ML estimates for real and hypothetical materials.

Q: What does ML-HSE06+SOC give for the junction between In₀.₁₂₅Al₀.₈₇₅As₀.₉₃₇₅Sb₀.₀₆₂₅ and InGaSb (18.75% In), (001) orientation, at the in-plane lattice constant of InAs (remark: this method failed a lab check)?
A: The conduction band offset of the second layer with respect to the first layer is 0.00 eV.

Q: What does ML-HSE06+SOC give for Al0.25Ga0.75P0.3125Sb0.6875/Zn0.25Cd0.1875Mg0.5625Se on AlP(001) (remark: this method failed a lab check)?
A: The conduction band offset of the second layer with respect to the first layer is -0.02 eV.

Task: estimate the ML-HSE06+SOC result for the junction between SiGe (62.5% Ge) and SiGe (56.25% Ge), (001) orientation, at the in-plane lattice constant of Si₀.₇₅Ge₀.₂₅ (remark: this method failed a lab check).
Answer: conduction band offset of the second layer with respect to the first layer -0.02 eV

Q: What does ML-HSE06+SOC give for the junction between MgSTe (6.25% Te) and AlGaAs (43.75% Al), (110) orientation, at the in-plane lattice constant of GaAs (remark: this method failed a lab check)?
A: The conduction band offset of the second layer with respect to the first layer is -0.02 eV.